Calculated results with some random noise added

formula; case; functional; E_b ((Ta_Hf–Y_Hf)[+] from Ta_Hf[+] + Y_Hf[0], positive = bound) [eV]
m-hafnium oxide; (Ta_Hf + Y_Hf) complex; approximate HSE06; 0.05